Machine-learning estimates, not calculations

## zircon-type hafnium silicate, (Zn_{Hf}–Sr_{Hf}) defect complex
surrogate HSE06 hybrid DFT results
binding energy of the complex (energy released on pairing) for neutral pair from neutral constituents: 1.07 eV